Output of a DFT surrogate for materials that may not exist

Task: estimate the ML-r2SCAN result for trigonal AlMoIrO6 [P-31c, no. 163] (at 300 K).
Answer: frequency below which heat is carried (50%) 79.0 cm-1

Task: estimate the ML-r²SCAN+rVV10 result for Cs2BaThTe4 [P2/m] (at 300 K).
Answer: frequency below which heat is carried (50%) 31.0 cm-1

Task: estimate the ML-r2SCAN result for BaBiAlO4 [P21/m] (at 300 K).
Answer: frequency below which heat is carried (50%) 38.7 cm-1

Q: What does ML-r2SCAN give for trigonal Y6ZnSi2S14 [P3, no. 143] (at 300 K)?
A: The frequency below which heat is carried (50%) is 40.8 cm-1.

Task: estimate the ML-r2SCAN result for rhombohedral Sr6CdTi(CoO3)6 [R-3, no. 148] (at 300 K).
Answer: frequency below which heat is carried (50%) 56.8 cm-1

Q: What does ML-r2SCAN give for triclinic TiMn3Ge2O9 [P-1, no. 2] (at 300 K)?
A: The frequency below which heat is carried (50%) is 56.0 cm-1.

Task: estimate the ML-r²SCAN+rVV10 result for Cs4BiAsCl12 [I41/amd] (at 300 K).
Answer: frequency below which heat is carried (50%) 21.7 cm-1

Task: estimate the ML-r2SCAN result for monoclinic Pb2PaVO6 [P21/c, no. 14] (at 300 K).
Answer: frequency below which heat is carried (50%) 42.5 cm-1

Q: What does ML-r2SCAN give for triclinic Ca6In2SiSb6O20 [P1, no. 1] (at 300 K)?
A: The frequency below which heat is carried (50%) is 36.2 cm-1.

Q: What does ML-r2SCAN give for tetragonal AcOF (actinium oxyfluoride) [P4/nmm, no. 129] (at 300 K)?
A: The frequency below which heat is carried (50%) is 58.7 cm-1.

Q: What does ML-r2SCAN give for monoclinic RhSnS [C2, no. 5] (at 300 K)?
A: The frequency below which heat is carried (50%) is 51.8 cm-1.

Task: estimate the ML-r²SCAN+rVV10 result for rhombohedral HfNBr (hafnium nitride bromide) [R-3m, no. 166] (at 300 K).
Answer: frequency below which heat is carried (50%) 67.7 cm-1

Q: What does ML-r²SCAN+U give for monoclinic Nb2VO5 [Cc, no. 9] (at 300 K)?
A: The frequency below which heat is carried (50%) is 72.4 cm-1.

Task: estimate the ML-r2SCAN result for La3Gd3Mo2O12 [P21/m] (at 300 K).
Answer: frequency below which heat is carried (50%) 44.7 cm-1

Task: estimate the ML-r2SCAN result for monoclinic NiY2Si2O7F2 [P21, no. 4] (at 300 K).
Answer: frequency below which heat is carried (50%) 63.2 cm-1

Q: What does ML-r2SCAN give for Ca2Hf3Se8 [C2/m] (at 300 K)?
A: The frequency below which heat is carried (50%) is 29.6 cm-1.